Machine-learning estimates, not calculations

{"formula": "film of NbSb2(20-1) on Gd3GaO6(110)", "xc": "ML-estimated r²SCAN+rVV10", "remark": "this method failed a lab check: work of separation", "work of separation [J/m²]": 0.56}